Surrogate-model predictions

compound	case	functional	remark	result
cubic GaAs	Se replacing an As atom next to a Cl interstitial	ML-HSE06	shallow levels aren't counted	ε(+2/0) above the valence band maximum 0.34 eV
fluorite CeO2	Ba_Ce-Si_O pair	estimated HSE06	shallow levels aren't counted	E(-2/-3) − E_VBM 3.18 eV